Si3As4 [I-42m] | ML-r²SCAN | electronic permittivity by r2SCAN 13.0
triclinic Au$_{24}$Al$_{7}$SbN$_{32}$ [P1] | ML-r²SCAN | electronic permittivity by r2SCAN 9.3